compound & space group & case & method & ΔH$_{sol}$ (elemental solute reference) [eV] \\
\hline
Sc & Im-3m & dilute Y impurity & ML-r2SCAN meta-GGA & 0.57 \\